formula; symmetry; case; theory; remark; result
La2AlRu3; Fmmm; -; ML-r²SCAN; -; plasma frequency ω_p 3.12 eV
amorphous zinc gallium aluminum germanium oxide (Ga/(Zn+Ga+Al+Ge) = 0.34, Al/(Zn+Ga+Al+Ge) = 0.19, Ge/(Zn+Ga+Al+Ge) = 0.09); -; -; ML-r2SCAN+rVV10; a learned potential made the glass; formation energy E_f -2.07 eV/atom
cubic ScSb(100) on top of triclinic HfZrO4(001) [baddeleyite (001)]; -; -; ML-r2SCAN+rVV10; this method failed a lab check; work of separation per unit area 1.29 J/m^2
amorphous Fe68Al27Si5; -; -; ML-r²SCAN; a learned potential made the glass; density (d) 6.17 g/cm3
NaCdCuP6PtS25; P-1; -; ML-HSE; -; predicted E_gap 1.35 eV
LaGe/InP(110) interface; -; -; ML-r²SCAN; -; energy per unit interface area -0.58 J/m^2
NaNbO3; P1; -; ML-r2SCAN, quasi-harmonic to first order; -; r²SCAN orientation-averaged coefficient of linear thermal expansion at room temperature 13.9 10⁻⁶/K
Sr2RhO4; I41/acd; -; ML-r²SCAN; -; predicted E_gap 0.00 eV
CsAg5Te4; P2/c; -; ML-r²SCAN; -; formation energy -0.29 eV/atom
Al; -; In at infinite dilution; ML-r²SCAN; -; solution enthalpy referenced to the pure solute element 0.82 eV
cubic NaBr(100) on top of orthorhombic TiGe2(010); -; -; ML-r2SCAN+rVV10; this method failed a lab check; work of separation per unit area 0.37 J/m^2
Ti7MoN8; Fm-3m; neutral N vacancy, N-rich; ML-r²SCAN; -; formation energy 1.43 eV